Re: ML-estimated Poisson ratio of SrCu₆P₅
It's 0.29. Re: ML-estimated Poisson ratio of cubic Ti₀.₂Te₀.₈O (Fm3̄m)
It's 0.22.